Estimates, from a fitted model

For each compound: ML-estimated energy gap [electron-volts]; ML-estimated formation energy [eV/atom]; ML-estimated characteristic Debye temperature [K]; ML-estimated maximum zone-centre phonon frequency [cm⁻¹]; ML-estimated volume per atom [Å³ per atom]
Cs3YbP2O8 = 3.9 -2.9 285 1080 17.55
SrCl2(K2O)6 = 3.0 -1.6 267 360 25.1
Cs3Sb0.71Bi1.29Cl9 = 2.8 -1.6 147 308 33.5
Cr1.4Al0.6Te3 [#163] = 0.35 -0.45 203 322 25.8
Gd2K2As2S9 = 2.4 -1.2 219 428 25.5
Na2Cd3Ge2S8 = 2.9 -0.8 225 416 24.1
Ag4CdSi2S7 = 2.6 -0.54 222 566 21.5
Ta2Os4OCl10 = 1.2 -0.9 164 620 22.6